Estimates from a network trained on simulations for known or invented materials

Sc3TlTe (Pm-3m)
functional: ML-r2SCAN meta-GGA
R(550 nm): 47.4 %

BiIrRu2Se4 (R-3m)
functional: ML-r²SCAN+rVV10
R(550 nm): 48.0 %

Zr3ZnGa3 (C2/m)
functional: ML-r2SCAN meta-GGA
R(550 nm): 45.3 %

CaAg2SnBi (P2_1/m, monoclinic)
functional: ML-r²SCAN+rVV10
R(550 nm): 49.8 %